Estimated by a model fitted to DFT

Compound & System & Method & Pairing energy (Al$_\text{Hf}^{0}$ + Lu$_\text{Hf}^{0}$ → (Al$_\text{Hf}$–Lu$_\text{Hf}$)$^{0}$, positive means attraction) [eV] \\
\hline
monoclinic hafnium(IV) oxide & Al-Lu pair (Al$_\text{Hf}$–Lu$_\text{Hf}$) & estimated DFT-HSE06 & 1.52 \\